Crystal & Symmetry & System & Theory & Result \\
\hline
AuIn$_2$Ir$_2$PdZr$_3$ & Amm2 & - & ML-r²SCAN & reflectance (λ = 450 nm) 52.0 % \\
Ca3Ir3Sn & C2/m & - & ML-r²SCAN & total DOS at the Fermi energy calculated with SOC 0.439 per eV per atom \\
Zn$_9$Pr$_4$Ca$_8$Sb$_6$ & Cm & - & ML-r²SCAN & width of the hyperbolic frequency range 0.003 eV \\
Zn$_5$La$_3$Cu$_4$O$_{16}$ & P$\bar{1}$ & - & ML-HSE06 & energy gain of the FM state over the most stable alternative spin configuration -3 meV per magnetic atom \\
Ca3NdRhO6 & R-3c & at 300 K & ML-r²SCAN & thermal-conductivity-weighted median phonon group velocity 2.83 km/s \\
PtPd$_3$Ba$_3$ & C2/m & - & ML-r²SCAN & estimated E$_{gap}$ with SO coupling 0.00 eV \\
Ca3Cu2Sn4 & C2/m & - & ML-r²SCAN & reflectance (λ = 550 nm) 48.8 % \\
Ru$_4$Bi$_8$Zn$_3$Al$_9$ & Cmcm & - & ML-r²SCAN & volume 21.6 Å³ per atom \\
Bi$_2$MgO$_4$ & P2$_1$2$_1$2$_1$ & - & ML-r²SCAN+rVV10 and r²SCAN & effective LO phonon energy ħω_LO 49.7 meV \\
In$_3$ScP$_4$ & P6$_3$mc & - & ML-r²SCAN+rVV10 & effective hole mass along the crystallographic c axis 1.27 m_e \\
PtK$_2$Se$_2$ & Cmc2$_1$ & - & ML-r²SCAN & phonon band centre 126 cm-1 \\
C$_{14}$H$_{28}$N$_2$O$_6$ & P$\bar{1}$ & - & ML-r²SCAN+rVV10 shifted to the HSE06 gap & direct-transition absorption coefficient α(589 nm) 0.0 per μm \\
PdTaTi & P4/nmm & - & ML-r²SCAN & sound velocity v$_T$ (shear mode) 2.34 km/s \\
Cr$_7$ZnRb$_2$ & P$\bar{4}$m2 & - & ML-r²SCAN & interband ε$_2$ at 5 eV 4.43 \\
Ag$_3$LaPd$_2$ & Cmmm & - & ML-r²SCAN & 700–1350 nm absorption cross section per volume of a sphere in water in the small-particle limit 5.84 μm²/μm³ \\
barium pyroarsenate (Ba$_2$As$_2$O$_7$) & C2/m & - & ML-r²SCAN with spin–orbit coupling & spin-splitting coefficient α$_{CB}$ 0.0000 eV Å \\